Approximate values from a learned model for known or invented materials:

cubic C(110) with a La₂Pd₂O₅(100) overlayer | ML-r2SCAN+rVV10 with HSE06 band edges | valence-band offset (La₂Pd₂O₅ minus C) 0.0 eV
R-3c Ga2O3(0001) on Fm-3m SrSe(100) | ML-r2SCAN+rVV10 with HSE06 band edges | valence-band offset (Ga₂O₃ minus SrSe) -2.4 eV